* Sc5LiSe8 [F-43m, cubic]: ML-DFT (r2SCAN) effective mass of electrons 0.85 m_0
* Cr2SrCd2N8 [P3, trigonal]: ML-r2SCAN+U effective mass of electrons 2.50 m_0
* Ti5Zr3Bi8O28 [P1, triclinic]: ML-DFT (r2SCAN) effective mass of electrons 1.62 m_0
* VCaAs2O7 [P2_1/c, monoclinic]: ML-r2SCAN+U+rVV10 effective mass of electrons 14.4 m_0
* BaMg3Ti4O12 [P4/mmm]: ML-DFT (r2SCAN) effective mass of electrons 0.93 m_0
* ZrMgNa2Se4 [P2/m, monoclinic]: ML-DFT (r2SCAN) effective mass of electrons 0.57 m_0
* Fr2ZnFe(CN)6 [Fm-3m]: ML-DFT (r2SCAN) effective mass of electrons 3.0 m_0
* Cs3IrO3 [Cmcm]: ML-r2SCAN+rVV10 effective mass of electrons 6.3 m_0
* CsGaP2 [P-421m]: ML-DFT (r2SCAN) effective mass of electrons 0.66 m_0
* WCrGaO6 [P4_2nm, tetragonal]: ML-DFT (r2SCAN) effective mass of electrons 1.91 m_0
* Se2I2 [Aea2]: ML-r2SCAN+rVV10 effective mass of electrons 0.91 m_0
* Zn3MgSrTe4Se [Ia-3, cubic]: ML-r2SCAN+rVV10, without spin-orbit coupling, over all directions effective mass of electrons 0.242 m_0
* GaRbH3BP2O10 [C2/c, monoclinic]: ML-DFT (r2SCAN) effective mass of electrons 0.52 m_0
* Ca6AsP2Br3 [C2/m, monoclinic]: ML-r2SCAN+rVV10 effective mass of electrons 0.48 m_0
* WTiNiO6 [P-31c, trigonal]: ML-r2SCAN+U effective mass of electrons 3.4 m_0
* PN4H8Cl [Pbcn]: ML-r2SCAN+rVV10 effective mass of electrons 0.51 m_0
* Mg2Rb3K3S5 [P-1, triclinic]: ML-r2SCAN+rVV10 effective mass of electrons 0.35 m_0
* SnCsSb [Pnma, orthorhombic]: ML-r2SCAN, without spin-orbit coupling, over all directions effective mass of electrons 0.69 m_0
* CoCa2F7 [Pnma, orthorhombic]: ML-DFT (r2SCAN) effective mass of electrons 44 m_0
* Pd2Ga4Ca3S9 [Cc, monoclinic]: ML-HSE06 with spin–orbit coupling effective mass of electrons 1.11 m_0
* Fe4Li3I12F3 [P2_1/c, monoclinic]: ML-r2SCAN+U effective mass of electrons 15.1 m_0
* Si2Ag6GeTe3S6 [Imm2, orthorhombic]: ML-r2SCAN+rVV10 effective mass of electrons 0.223 m_0
* ThK5F9 [Cmc2_1, orthorhombic]: ML-DFT (r2SCAN) effective mass of electrons 0.64 m_0
* Mg2Sc2Se5 [P2/m]: ML-r2SCAN+rVV10 effective mass of electrons 0.67 m_0
* BiReCrMnO8 [P-3m1, trigonal]: ML-r2SCAN+U effective mass of electrons 1.77 m_0
* AgCuBr2 [P-4m2]: ML-r2SCAN+rVV10 effective mass of electrons 0.238 m_0
* Li3Ta3OS2F12 [Cmcm]: ML-DFT (r2SCAN) effective mass of electrons 6.3 m_0
* C16H9NTe6 [Pc]: ML-r2SCAN+rVV10 effective mass of electrons 2.31 m_0
* C12H8O14Ba2 [P-1, triclinic]: ML-r2SCAN+rVV10 effective mass of electrons 6.0 m_0
* HgZn7Mg4Se8S4 [Cmc2_1, orthorhombic]: ML-r2SCAN+rVV10 effective mass of electrons 0.198 m_0
* Si3Te3Se2S [I4mm, tetragonal]: ML-r2SCAN+rVV10 effective mass of electrons 0.61 m_0
* BeZr4Ta2Br12 [P-1]: ML-r2SCAN+rVV10 effective mass of electrons 5.3 m_0